Surrogate-model predictions

## rutile GeO2 (P42/mnm), P on the Ge sublattice paired with the La_Ge substitutional defect at nearest-neighbour distance
surrogate HSE06 results
fixed-charge binding energy (q = +1): 0.76 eV

## elemental silicon, complex of an interstitial O atom and an interstitial vanadium atom
ML-estimated hybrid DFT (HSE06) results
pairing energy for (Oᵢ-vanadiumᵢ)⁰ from Oᵢ⁰ + vanadiumᵢ⁰ (> 0 is attractive): 0.66 eV

## wurtzite AlN, Y on Al's site next to interstitial Cl
ML-predicted HSE06 results
binding energy (positive if they attract) (between neutral defects): 0.53 eV

## monoclinic ZrO2 (P21/c), complex of substitutional Hf on the Zr sublattice and interstitial Cl
ML-estimated HSE06 results
remark: shallow levels aren't counted
ε(+1/0) measured down from the conduction band edge: 2.83 eV

## fluorite CaF2, N on F moving with a neighbouring V_F [-1]
estimated HSE06 results
migration barrier: 1.42 eV

## β-Si3N4, vacancy left by a missing Si atom with the Fe_i defect as its nearest neighbour
estimated HSE06 results
defect-pair binding energy for v_Si(0) + Fe_i(+2) → v_Si–Fe_i(+2): 4.23 eV

## bixbyite In2O3 (Ia-3), H atom at an interstitial site beside a Sc_In substitution
ML-HSE06 results
binding energy (positive if they attract) (between neutral defects): 0.17 eV

## Ga2O3 (C2/m), P migration by the vacancy mechanism, β-phase, on O's site, paired with a vacancy of O, charge +1
ML-HSE06 results
migration barrier: 2.78 eV

## wurtzite GaN, Mo on Ga's site next to interstitial H
estimated HSE06 results
remark: shallow levels aren't counted
transition level for +2/+1 relative to the VBM: 1.71 eV

## θ-Al2O3, -1 state of the P_O–V_O complex
estimated r2SCAN results
activation energy for migration: 4.32 eV

## wurtzite BeO, nearest-neighbour pair of the Li_i defect and substitutional Zr on the Be site
ML-HSE06 results
complex binding energy with E_F at the conduction band's bottom: 1.74 eV

## Hf0.5Zr0.5O2 in hafnia's polar orthorhombic form, with Hf and Zr in alternate (001) planes, nearest-neighbor pair of a potassium atom at an interstitial site and a Si_Hf substitution
ML-estimated HSE06 results
binding energy (Fermi level at mid-gap): 0.83 eV

## h-BN (P63/mmc), one Zr atom in place of a host B atom with a single Al atom replacing B as its nearest neighbour
surrogate HSE06 results
energy gain upon Al_B(-1) + Zr_B(-1) → Al_B–Zr_B(-2): 0.67 eV

## LiTaO3, Si atom at an interstitial site [+4], rhombohedral
ML-predicted r2SCAN results
diffusion barrier: 2.73 eV

## SiC (F-43m), La_Si–V_Si complex [0], 3C
surrogate r2SCAN results
migration barrier: 5.21 eV

## Y2O3 (Ia-3), 0 state of Si on the O site paired with a O vacancy, bixbyite
ML-predicted r2SCAN results
rate-limiting migration barrier: 2.47 eV

## HfO2 (P21/c), migration of interstitial selenium, monoclinic, charge -2
ML-predicted r2SCAN results
migration barrier: 2.03 eV

## α-quartz SiO2, Sc_Si-N_i complex
ML-predicted HSE06 results
remark: shallow levels aren't counted
ε(+1/0) referenced to the valence band edge: 1.79 eV

## diamond, F occupying one C site paired with a single Mg atom replacing C at nearest-neighbour distance
surrogate HSE06 results
remark: shallow levels aren't counted
thermodynamic charge transition level (+1/0) from the valence band: 1.63 eV

## BAs, La substituting B and migrating via a B vacancy [+3], zinc-blende
ML-predicted r2SCAN results
kinetic barrier to long-range diffusion: 4.01 eV

## La2O3, interstitial C atom, q = +2, hexagonal
ML-r2SCAN results
migration barrier: 1.41 eV

## sinoite (Si2N2O), iodine in place of one nitrogen atom beside barium replacing a silicon atom
ML-estimated HSE06 results
remark: shallow levels aren't counted
0/-2 ionization level above the VBM: 4.74 eV

## InGaZnO4 (P2/m), K interstitial in the first coordination shell of the Ti_Ga substitutional defect, an ordered alloy
surrogate HSE06 results
fixed-charge binding energy (q = +2): -0.26 eV

## zinc-blende InP, 1NN complex of Co at an interstitial site with a single Sr atom replacing In
ML-predicted HSE06 results
remark: shallow levels aren't counted
E(+1/0) − E_VBM: 0.6 eV

## In0.5Ga0.5As, with In and Ga in alternate (001) planes (the real alloy is mostly random), nearest-neighbor pair of a N atom occupying an As site and Ge substituting for In
ML-predicted HSE06 results
remark: shallow levels aren't counted
transition level above valence band (+1/-1): 0.55 eV

## rock-salt MgO, one F atom in place of a host O atom with one As atom in place of a host Mg atom as its nearest neighbour
estimated HSE06 results
remark: shallow levels aren't counted
thermodynamic charge transition level (+3/+2) from the valence band: 1.89 eV

## rutile SnO2, Li on Sn's site next to Mg on Sn's site
surrogate HSE06 results
remark: shallow levels aren't counted
+1/0 charge-state transition energy above the VBM: 0.56 eV

## HfSiO4 (I41/amd), B_Si-Na_Hf pair
ML-predicted HSE06 results
remark: shallow levels aren't counted
-3/-4 ionization level above the VBM: 2.75 eV

## zinc-blende ZnS, single Sn atom replacing Zn directly beside the Br_S substitutional defect
ML-HSE06 results
binding energy (attraction positive) for Br_S(-1) + Sn_Zn(0) → Br_S–Sn_Zn(-1): 1.02 eV

## rutile TiO2 (P42/mnm), La_Ti-Co_i complex
ML-predicted HSE06 results
E_B (neutral): 2.84 eV

## rhombohedral LaAlO3, W at an Al site beside Sn in place of one Al atom
ML-HSE06 results
remark: shallow levels aren't counted
transition level above valence band (0/-1): 5.06 eV

## GaP, interstitial Be atoms with charge +2, zinc-blende
ML-HSE06 results
kinetic barrier to long-range diffusion: 0.8 eV